Predictions of a model fitted to DFT for materials that may not exist.

At the ML-r2SCAN level, Rb₂Cu₂WO₅ [P6₃/mmc] shows a K0 of 41 GPa.